Estimates from a network trained on simulations (not calculations):

## amorphous Zr0.5P0.5O1.93N0.21 on GaN
ML-r2SCAN with hybrid band edges results
remark: a learned potential made the glass; this method failed a lab check
electron barrier height: 2.55 eV

## amorphous GaLaO3 on Ge
ML-r2SCAN with hybrid band edges results
remark: a learned potential made the glass; this method failed a lab check
electron barrier height: 2.11 eV